Values estimated by a neural network for possibly hypothetical materials (not calculations):

* CdNd2SnAs4 (I-42m): ML-HSE06+D3 E_f -0.83 eV/atom
* MgCo2Sn3F18 (Pmmn): ML-r2SCAN+U E_f -2.77 eV/atom